Task: estimate the ML-r2SCAN+rVV10 with HSE06 band edges result for Cl on S's site in GeS2 (space group P21/c) (remark: further charges may be stable).
Answer: acceptor ionization energy (0/-) 2.2 eV

Task: estimate the ML-r2SCAN result for GaSn2Ge (space group I-42d).
Answer: Drude plasma energy ħΩ_p 4.4 eV

Q: What does ML-r2SCAN+rVV10 with HSE06 band edges give for Nb3Pt(100)/SiC(100) [F-43m] (remark: this method failed a lab check)?
A: The electron Schottky barrier is 0.4 eV.

Task: estimate the ML-r2SCAN+D3 result for amorphous Ge29Si17As6Te30Se18 (remark: a learned potential made the glass).
Answer: per-atom formation energy 0.0 eV/atom